Approximate values from a learned model for real and hypothetical materials (not simulated directly).

Calculations on MgCu2GeSe4 (Pmn2_1) with ML-hybrid DFT (HSE06) yield an electronic permittivity of 7.26.

Calculations on Li2ZnTiO4 (lithium zinc titanium oxide) (Pmn2_1) with ML-hybrid DFT (HSE06) yield an electronic permittivity of 3.23.

Calculations on BaSrTiS4 (barium strontium titanium sulfide) (P-1) with ML-r²SCAN and r²SCAN+rVV10 yield an electronic permittivity of 4.90.

Calculations on Na3La4B2H3O12 (P1) with ML-r²SCANh yield an electronic permittivity of 3.20.